Machine-learning estimates, not calculations

- wurtzite GaN, 1NN complex of one B atom in place of a host Ga atom with the Cu interstitial: surrogate HSE06 (remark: shallow levels aren't counted) energy of the +1/-1 transition above the valence band top 2.97 eV
- GaSb, substitutional Mo on the Ga sublattice diffusing with a Ga vacancy with charge -2, zinc-blende: ML-estimated HSE06 energy barrier for diffusion (excluding formation) 1.97 eV